Estimates for ideal, clean interfaces

Within surrogate r2SCAN+rVV10, a R-3m PtCoO₂(01-12)/I4/m Ta₄N₅(100) stack is found to have a work of separation of 2.4 J/m². an I4/mmm WSi₂(101)/Fm-3m TbAs(100) stack was studied in surrogate r2SCAN+rVV10, where its work of separation equals 1.73 J/m².